Calculated results with some random noise added

{"formula": "monoclinic HfO2", "case": "nearest-neighbour pair of one S atom in place of a host O atom and substitutional Zr on the Hf site", "xc": "approximate HSE06", "+4/+2 ionization level above the VBM [eV]": 1.22}
{"formula": "Hf0.5Zr0.5O2 in hafnia's polar orthorhombic form, with Hf and Zr in alternate (001) planes", "case": "La_Zr-W_Hf pair", "xc": "approximate HSE06", "(0/-1) level measured from the valence band maximum [eV]": 3.83}